Surrogate-model predictions

orthorhombic Ag2SiO3(001)/cubic RbBr(100) was studied in ML-r2SCAN+rVV10, where its work per unit area to separate the interface into two free surfaces equals 0.6 J/m2. Within ML-r2SCAN+rVV10, Sr(001) on SrSnO3(001) (orthorhombic perovskite structure) (remark: this method failed a lab check: a work of adhesion's change between two substrates) is found to have a reversible work per unit area to separate the interface into two free surfaces of 2.4 J/m2. Within ML-r2SCAN+rVV10, P3121 IrGe4(0001) on R-3 Ba2BiSbO6(10-11) (remark: this method failed a lab check: work of separation) is found to have a work per unit area to separate the interface into two free surfaces of 1.5 J/m2. HfO2(010) (Pbca)/hexagonal Li3P(0001) was studied in ML-r2SCAN+rVV10, where its work per unit area to separate the interface into two free surfaces equals 1 J/m2. P-3m1 Ag2F(10-10) on Pnma PtSi(100) was studied in ML-r2SCAN+rVV10, where its work per unit area to separate the interface into two free surfaces equals 2.8 J/m2. Within ML-r2SCAN+rVV10, cubic NiAl(110)/tetragonal PbTiO3(100) (remark: this method failed a lab check: work of separation) is found to have a work per unit area to separate the interface into two free surfaces of 1.7 J/m2. Within ML-r2SCAN+rVV10, orthorhombic Mo2C(111)/tetragonal TaAs(001) is found to have a work per unit area to separate the interface into two free surfaces of 5.1 J/m2. cubic Ta(111)/tetragonal CdAs2(100) was studied in ML-r2SCAN+rVV10 (remark: this method failed a lab check: work of separation), where its work per unit area to separate the interface into two free surfaces equals 3.3 J/m2. tetragonal MoSi2(001)/orthorhombic K2PtS2(001) was studied in ML-r2SCAN+rVV10 (remark: this method failed a lab check: work of separation), where its work per unit area to separate the interface into two free surfaces equals 0.4 J/m2. tetragonal HfSiS(001)/cubic BAs(110) was studied in ML-r2SCAN+rVV10 (remark: this method failed a lab check: work of separation), where its work per unit area to separate the interface into two free surfaces equals 0.3 J/m2. Within ML-r2SCAN+rVV10, La(001) on S-ended Ti2SC(0001) (211 MAX structure) (remark: this method has passed no lab check, and failed one on pairs that react) is found to have a reversible work per unit area to separate the interface into two free surfaces of 2.8 J/m2. Within ML-r2SCAN+rVV10, tetragonal W2B(101)/cubic MgAu(110) is found to have a work per unit area to separate the interface into two free surfaces of 2.9 J/m2. Within ML-r2SCAN+rVV10, orthorhombic CaTi2O4(001)/rhombohedral Bi(01-12) is found to have a work per unit area to separate the interface into two free surfaces of 1.2 J/m2. Pm-3m MgAg(110) on P-3m1 Ta2C(10-10) was studied in ML-r2SCAN+rVV10, where its work per unit area to separate the interface into two free surfaces equals 3 J/m2. Within ML-r2SCAN+rVV10, an Al3Sc(111)/CaMoO4(001) (scheelite type) stack (remark: this method failed a lab check: a work of adhesion's change between two substrates) is found to have a reversible work per unit area to separate the interface into two free surfaces of 0.9 J/m2. Within ML-r2SCAN+rVV10, cubic CsBr(110)/tetragonal InGaAs2(100) [zincblende (110)] is found to have a work per unit area to separate the interface into two free surfaces of 0.4 J/m2.